Crystal	Space group	System	Theory	Remark	Result
Ca3NiTa2O9 (0001) surface	P-3m1, #164	from the bulk band edges	ML-HSE06	-	ionization energy 5.40 eV
Si4HfIr5	P4/mmm	neutral Si vacancy, Si-rich	ML-r2SCAN	-	formation energy 0.62 eV
LaSi2B2PO11 (10-1) surface	P21, #4	from the bulk band edges	ML-HSE06	-	ionization energy 8.96 eV
interface of In0.5625Al0.125Ga0.3125P with Ga0.5In0.5As (substrate: InP(001))	-	-	ML-HSE06 with spin–orbit coupling	this method failed a lab check	hole barrier from the first layer into the second -0.35 eV
gamma-CaSO4	P6422, #181	-	ML-r2SCAN	without LO-TO splitting	highest zone-center phonon 1210 cm⁻¹
cuprite-structured Cu2O(111) covered by Rh(001)	-	-	ML-r²SCAN+rVV10 with HSE06 band edges	-	electron barrier 1.13 eV
NbBO4(100) [I41/amd]/SrTiO3(110) [Pm-3m]	-	-	ML-r²SCAN+rVV10 with HSE06 band edges	-	valence offset (film less substrate) -0.01 eV
KNdSiSe4	C2/c, #15	-	ML-r²SCAN+rVV10	without LO-TO splitting	highest zone-center phonon 454 cm⁻¹
Sr2LaNbO6	R3, #146	point defect La_Nb, at the chemical potential limit most favorable to the defect	ML-r²SCAN with HSE06 band edges	further charges may be stable	formation energy with Fermi level in mid gap 0.12 eV
boron oxynitride glass (N/(N+O) = 0.15)	-	-	ML-r²SCAN+rVV10	a learned potential made the glass	density 2.05 g/cm³
Co6Si4TeO20	P212121, #19	-	ML-r²SCAN+U	-	shear modulus 74 GPa
Mn4W3TeO16	P2, #3	-	ML-r2SCAN	-	electronic permittivity by r2SCAN 6.43
SnS monolayer on a HfSiS electrode	-	-	ML-r²SCAN+rVV10 with HSE06 band edges	this method failed a lab check	electron barrier 1.60 eV
BeS(110) [F-43m] contacted by Sn(100) [I41/amd]	-	-	ML-r²SCAN+rVV10 with HSE06 band edges	this method failed a lab check	electron barrier 1.56 eV
Ac3Th4Si4 (100) surface	P-4m2, #115	-	ML-r2SCAN	-	surface energy 0.99 J/m²
amorphous Ge21Sb4Si49S26	-	-	ML-r²SCAN+D3	a learned potential made the glass	estimated gap without tail states 1.55 eV